Estimated by a model fitted to DFT

We ran ML-estimated HSE on the Ge-P pair (GeZr–PO) in monoclinic ZrO2 [No. 14] and found that its pair binding energy for E_F at midgap (energy released on pairing) is 2.08 eV.
When Re on Hf's site next to interstitial Be in HfO2 [Pca21] is calculated with ML-predicted HSE, the pair binding energy for (Re_Hf-Be_i) (q = -3) formed from Re_Hf (q = -3) + Be_i (q = 0) (energy released on pairing) is 1.29 eV.
When a Se dopant on an O site complexed with an interstitial vanadium atom in bixbyite In2O3 is calculated with ML-predicted HSE, the pair binding energy for (Se_O-vanadium_i) (q = +5) formed from Se_O (q = +2) + vanadium_i (q = +3) (energy released on pairing) is -1.28 eV.
When the Ca-Na pair (CaLa–NaAl) in rhombohedral perovskite LaAlO3 is calculated with surrogate HSE, the pair binding energy for E_F at midgap (energy released on pairing) is -0.16 eV.
We ran ML-predicted HSE on the As-O pair (As_Zr–O_i) in HfZrO4 [No. 7] (modeled as an ordered alloy) and found that its pair binding energy for (As_Zr-O_i) (q = +2) formed from As_Zr (q = +1) + O_i (q = +1) (energy released on pairing) is 0.34 eV.
When a Be dopant on a Si site complexed with a vanadium dopant on a Si site in 4H-SiC is calculated with ML-HSE, the pair binding energy for (Be_Si-vanadium_Si) (q = -3) formed from Be_Si (q = -2) + vanadium_Si (q = -1) (energy released on pairing) is -0.84 eV.
When the Y-H pair (Y_Ga–H_i) in GaN is calculated with ML-estimated HSE, the pair binding energy for (Y_Ga-H_i) (q = -1) formed from Y_Ga (q = 0) + H_i (q = -1) (energy released on pairing) is 0.55 eV.
We ran ML-predicted HSE on substitutional Ge complexed with an interstitial vanadium atom in Si and found that its pair binding energy for (Ge_Si-vanadium_i) (q = +1) formed from Ge_Si (q = 0) + vanadium_i (q = +1) (energy released on pairing) is 0.06 eV.
We ran ML-predicted HSE on the Al-N pair (Al_Si–N_i) in zinc blende SiGe (modeled as an ordered alloy) and found that its pair binding energy for (Al_Si-N_i) (q = -2) formed from Al_Si (q = -1) + N_i (q = -1) (energy released on pairing) is -0.22 eV.
We ran ML-estimated HSE on Be on Al's site next to Nb on Al's site in α-Al2O3 [R-3c] and found that its pair binding energy for (Be_Al-Nb_Al) (q = +3) formed from Be_Al (q = +1) + Nb_Al (q = +2) (energy released on pairing) is -0.26 eV.
When substitutional In complexed with an interstitial vanadium atom in Ge is calculated with estimated HSE, the pair binding energy for neutral pair from neutral constituents (energy released on pairing) is 1.2 eV.
We ran ML-predicted HSE on the Be-F pair (BeZr–FO) in zircon-type ZrSiO4 and found that its pair binding energy for (Be_Zr-F_O) (q = -1) formed from Be_Zr (q = -2) + F_O (q = +1) (energy released on pairing) is 1.53 eV.
When Ta on Ga's site next to interstitial Li in zinc-blende GaAs [F-43m] is calculated with ML-estimated HSE, the pair binding energy for neutral pair from neutral constituents (energy released on pairing) is 0.19 eV.
We ran ML-HSE on K on Sn's site next to Li on Sn's site in rutile SnO2 [P42/mnm] and found that its pair binding energy for (K_Sn-Li_Sn) (q = -4) formed from K_Sn (q = -2) + Li_Sn (q = -2) (energy released on pairing) is 0.29 eV.
When Al on Ga's site next to P on Ga's site in zinc-blende GaSb [F-43m] is calculated with surrogate HSE, the pair binding energy for (Al_Ga-P_Ga) (q = 0) formed from Al_Ga (q = 0) + P_Ga (q = 0) (energy released on pairing) is 0.14 eV.
We ran surrogate HSE on C on O's site next to In on Sc's site in cubic Sc2O3 [Ia-3] and found that its pair binding energy for (C_O-In_Sc) (q = +2) formed from C_O (q = +2) + In_Sc (q = 0) (energy released on pairing) is 0.58 eV.
We ran surrogate HSE on the As-P pair (AsO–PO) in tetragonal GeO2 and found that its pair binding energy for (As_O-P_O) (q = +6) formed from As_O (q = +3) + P_O (q = +3) (energy released on pairing) is 0.6 eV.
We ran ML-estimated HSE on the P-Te pair (PSi–TeO) in sinoite (Si2N2O) and found that its pair binding energy for (P_Si-Te_O) (q = -3) formed from P_Si (q = -1) + Te_O (q = -2) (energy released on pairing) is 1.45 eV.
We ran surrogate HSE on the Hf-Ta pair (HfAl–TaAl) in AlN and found that its pair binding energy for (Hf_Al-Ta_Al) (q = +1) formed from Hf_Al (q = +1) + Ta_Al (q = 0) (energy released on pairing) is 0.71 eV.
When the N-Sn pair (NO–SnSi) in HfSiO4 [No. 141] is calculated with surrogate HSE, the pair binding energy for (N_O-Sn_Si) (q = +2) formed from N_O (q = +2) + Sn_Si (q = 0) (energy released on pairing) is 0.7 eV.
When the P-K pair (P_Si–K_i) in β-Si3N4 is calculated with ML-predicted HSE, the pair binding energy for (P_Si-K_i) (q = -4) formed from P_Si (q = -3) + K_i (q = -1) (energy released on pairing) is 1.18 eV.
When Be on Zn's site next to interstitial N in zinc-blende ZnS [F-43m] is calculated with ML-predicted HSE, the pair binding energy for (Be_Zn-N_i) (q = -1) formed from Be_Zn (q = 0) + N_i (q = -1) (energy released on pairing) is 0.53 eV.
When the vacancy-Be pair (V_P–Be_i) in InP is calculated with estimated HSE, the pair binding energy for neutral pair from neutral constituents (energy released on pairing) is 2.12 eV.
When the Na-P pair (NaMo–PS) in 2H-MoS2 [No. 194] is calculated with surrogate HSE, the pair binding energy for (Na_Mo-P_S) (q = -1) formed from Na_Mo (q = -1) + P_S (q = -1) + h⁺ (energy released on pairing) is 0.98 eV.
We ran ML-predicted HSE on the W-W pair (WIn–WZn) in InGaZnO4 [No. 10] (modeled as an ordered alloy) and found that its pair binding energy for E_F at the VBM (energy released on pairing) is -2.52 eV.
When Y on W's site next to a vacancy of S in 2H-WS2 [P63/mmc] is calculated with surrogate HSE, the pair binding energy for E_F at the VBM (energy released on pairing) is 1.01 eV.
We ran ML-predicted HSE on Hf on La's site next to Te on O's site in hexagonal La2O3 [P-3m1] and found that its pair binding energy for (Hf_La-Te_O) (q = -1) formed from Hf_La (q = -1) + Te_O (q = 0) (energy released on pairing) is 1.11 eV.
When interstitial O complexed with an interstitial vanadium atom in alpha-quartz SiO2 is calculated with surrogate HSE, the pair binding energy for (O_i-vanadium_i) (q = +1) formed from O_i (q = 0) + vanadium_i (q = +1) (energy released on pairing) is 3.29 eV.
When the S-Sc pair (SO–ScZn) in ZnO is calculated with ML-predicted HSE, the pair binding energy for (S_O-Sc_Zn) (q = +1) formed from S_O (q = 0) + Sc_Zn (q = +1) (energy released on pairing) is -0.22 eV.